Provenance: each value below was estimated by a machine-learned model emulating the named method, and none was calculated or measured. Some random noise has been added.

Question: For substitutional Sb paired with substitutional H in α-Ge, what is the pairing energy (positive = bound) for neutral pair from neutral constituents in surrogate HSE06 hybrid DFT? Answer: 1.7 eV.
The surrogate r2SCAN meta-GGA result for the relaxed work of separation of a layer of Sb(0001) on a substrate of MoO2(010) (tugarinovite structure) with oxygen at 1.29 monolayer coverage sandwiched between them (remark: not checked against measurements) is 0.5 J m-2.
Note on the Ta(110)/HfC(001) (rock salt structure) boundary decorated with 1.0e15 nitrogen atoms per square centimetre (remark: this method has passed no lab check, and failed one on pairs that react): relaxed separation energy per unit area with surrogate r2SCAN+rVV10 is about 1.72 J m-2.
For the N_{O}–Zn_{i} pair in wurtzite BeO (P63mc, no. 186), surrogate HSE06 hybrid DFT gives the binding energy (positive if they attract) (between neutral defects) as 6.66 eV.
Surrogate r2SCAN meta-GGA puts the interfacial segregation energy for the Hf_i defect at the buried interface of YGe-covered Ge(001) (remark: an idealized interface) at -2.26 eV.
In the surrogate HSE06 hybrid DFT description of a Br–Se defect pair (Br(Si)–Se(Si)) in silicon, the pair binding energy (isolated defects minus complex) for neutral pair from neutral constituents is 2.5 eV.
For the work of separation (relaxed, with the impurity staying on whichever surface gives the lower energy) for In(101) on Al-terminated V2AlC(0001) (211 MAX structure) with 7.7 atoms of chlorine per square nanometre where the two meet (remark: not checked against measurements), the surrogate r2SCAN meta-GGA value is 0.24 J m-2.
